Estimates, from a fitted model

# ML-estimated elastic constant c12 [GPa]; ML-estimated thermal conductivity [W/(m K)]
AgBiF4: 55 0.60
K5Pb2: 9.4 0.59
GaRh3: 192 20.3
Ti0.98Ag0.02C0.91: 115 37.5
Pm-3m CsZnF3: 48.3 2.85
Mg0.99Mn0.01O2H2: 42.6 15.7
Ho2Ti2O6.65S0.35: 130 1.90
Rb2Na10Y3BiCl24: 12.5 0.69
Sr(BrO3)2: 22.7 1.63
Yb0.98Lu0.02Ga3: 32.8 28.0
HoNi2As2N: 87 10.4
Br3RbZn: 9.6 0.53
Fe0.35Ni0.65: 143 129